Machine-learning estimates, not calculations

With estimated r2SCAN+rVV10, we obtain for Fm-3m NaBr(100) on I-4 ZnIn2Se4(100) an ideal work of separation (W_sep) of 0.17 J/m².

Calculations on AgBr (100) (Fm-3m) with a V5Si3 (100) (I4/mcm) overlayer with estimated r2SCAN+rVV10 (remark: this method failed a lab check: work of separation) yield an ideal work of separation (W_sep) of 1.92 J/m².

Calculations on GeS (001) (Pnma) with a Hf3Ge2 (100) (P4/mbm) overlayer with estimated r2SCAN+rVV10 (remark: this method failed a lab check: work of separation) yield an ideal work of separation (W_sep) of 2.97 J/m².

Calculations on Ag3Sn (100) (Pmmn) with an Al (100) (Fm-3m) overlayer with estimated r2SCAN+rVV10 yield an ideal work of separation (W_sep) of 1.8 J/m².

With estimated r2SCAN+rVV10, we obtain for Pm-3n Nb3Sn(110) on Pm-3m TbHg(110) an ideal work of separation (W_sep) of 3.09 J/m².

With estimated r2SCAN+rVV10, we obtain for Sr2GeSe4 (100) (Ama2) with a Sn (101) (I4_1/amd) overlayer (remark: this method failed a lab check: work of separation) an ideal work of separation (W_sep) of 0.49 J/m².

With estimated r2SCAN+rVV10, we obtain for RuB2 (100) (Pmmn) with a LaNi2 (110) (Fd-3m) overlayer an ideal work of separation (W_sep) of 3.85 J/m².

Calculations on YCuO2 (11-22) (P6_3/mmc) with a Sn (100) (I4_1/amd) overlayer with estimated r2SCAN+rVV10 (remark: this method failed a lab check: work of separation) yield an ideal work of separation (W_sep) of 0.84 J/m².